These calculated values have been blurred a little, so none is exact

1. h-boron nitride, Mg–Mg defect pair (Mg_B–Mg_B): approximate HSE06 (remark: the host may rearrange around Mg_B–Mg_B(+1); Mg_B–Mg_B can rearrange into a lower defect) charge-state transition level (+1/0) referenced to the VBM 0.58 eV
2. monoclinic hafnia (P2₁/c, monoclinic), Sr–Ta defect pair (Sr_Hf–Ta_Hf): approximate HSE06 (remark: the host may rearrange around Sr_Hf–Ta_Hf(+2); the host may rearrange around Sr_Hf–Ta_Hf(+1)) charge-state transition level (+2/+1) referenced to the VBM 0.56 eV
3. SiC (P63mc), N migration by the vacancy mechanism, 4H, on C's site, paired with a vacancy of C, charge -1: approximate r2SCAN migration energy barrier E_m parallel to the (0 0 1) plane 3.59 eV
4. monoclinic zirconium dioxide (P2₁/c, monoclinic), F–La defect pair (F_O–La_Zr): approximate HSE06 pairing energy for F_O[+1] + La_Zr[0] -> (F_O–La_Zr)[+1] (positive means attraction) -0.04 eV
5. HfZrO₄ (HZO) (Pc, monoclinic), H–O defect pair (Hᵢ–Oᵢ), ordered arrangement of the alloy atoms: approximate HSE06 pairing energy for Hᵢ[+1] + Oᵢ[0] -> (Hᵢ–Oᵢ)[+1] (positive means attraction) -0.03 eV
6. AlN (aluminum nitride), Al-vacancy-assisted migration of Al-site Si, charge state -2: approximate r2SCAN migration energy barrier E_m parallel to the (0 0 1) plane 3.49 eV
7. Si (Fd-3m), N migration by the interstitial mechanism, diamond-cubic, charge -1: approximate HSE06 energy barrier for three-dimensional migration 0.1 eV
8. wurtzite GaN (P63mc), C on N's site next to F on N's site: approximate HSE06 charge-state transition level (+2/+1) referenced to the VBM -0.24 eV